Estimated by a model fitted to DFT

Q: What does estimated HSE06 give for tellurium on the oxygen site paired with yttrium substituting for hafnium in monoclinic HfO2 (remark: shallow levels aren't counted)?
A: The thermodynamic charge transition level (+7/+5) from the valence band is 0.6 eV.

Q: What does ML-HSE06 give for Ti_Si with a neighbouring V_Si with charge +1 in SiC (4H)?
A: The migration barrier is 6.12 eV.

Q: What does ML-predicted HSE06 give for Y on Al's site next to interstitial Be in θ-Al2O3?
A: The association energy for Y_Al(0) + Be_i(+2) → Y_Al–Be_i(+2) is 0.22 eV.